Throughout this document, values are a machine-learned model's estimates of what the named functional would produce, not calculations or measurements. Some random noise has been added.

Checked the surrogate HSE06 neutral-state binding energy for the H_i defect next to H at a site normally held by O in GeO2 (P42/mnm) and got 1.4 eV.
Surrogate r2SCAN predicts the bulk-to-interface transfer energy (dopant energy at the best interface site minus that in the semiconductor) for an extra Sc atom between lattice sites sitting between the Mo8P5 film and the Si(111) surface (remark: an idealized interface) to be about -3.04 eV.
If you need the pair dissociation energy (energy needed to split the neutral pair into isolated neutral defects) for the Sb_C substitutional defect next to the Ru interstitial in SiC (P63mc), surrogate HSE06 gives about 0.1 eV.
Our surrogate r2SCAN estimate of the separation energy per unit area (after relaxation, impurity kept on the side that minimizes the energy) for Ru(0001) in contact with PbO(001) (litharge structure) across an interface containing F at an areal density of 7.4 nm^-2 (remark: not checked against measurements) is 0.60 J/m2.
The value we adopt for the surrogate HSE06 neutral-state binding energy of N on the Si sublattice directly beside the H interstitial in SiGe, ordered as zinc blende (the real alloy is random) is about 2.3 eV.
Within the surrogate r2SCAN+rVV10 approximation, the relaxed work of separation for the W(110)/Hf-ended SrHfO3(101) (orthorhombic perovskite structure) junction incorporating 7.5 atoms/nm² of H (remark: this method failed a lab check: a work of adhesion's change between two substrates) takes the value 1.4 J/m².
With exchange and correlation described by surrogate HSE06, the binding energy (energy released when two neutral defects form a neutral pair) for Li occupying one Si site paired with As at a site normally held by Si at nearest-neighbour distance in SiGe, ordered as zinc blende (the real alloy is random) is 1.4 eV.
According to surrogate HSE06, the neutral-pair binding energy (positive when the pair is more stable than its separate neutral parts) for the nearest-neighbour pair of an interstitial Au atom and the Sc interstitial in SiGe (F-43m) equals 1.5 eV.
With exchange and correlation described by surrogate HSE06, the pairwise binding energy for the Co_Ge substitutional defect adjacent to the Fe-on-Ge substitution in germanium (remark: all defects neutral) is 0.64 eV.
The surrogate r2SCAN value of the bulk-to-interface transfer energy (dopant energy at the best interface site minus that in the semiconductor) for an interface between PdSn3 and SiGe(001) containing Pd at an interstitial site (remark: an idealized interface) is -1.8 eV.
Method: surrogate r2SCAN; property: solute segregation energy (energy with the dopant at its preferred interface site less that with it in the semiconductor); structure: Al on a host lattice site where amorphous Tb2O3 meets Si(001) (remark: an idealized interface; a learned potential made the glass); value: about -1.4 eV.
